Estimates for ideal, clean interfaces

compound & functional & work of separation [J/m²] \\
\hline
Hf3Te2(001) on Sn(110) & ML-predicted r2SCAN+rVV10 & 0.41 \\
Ni(100) on Ni2Si(100) & ML-predicted r2SCAN+rVV10 & 4.32 \\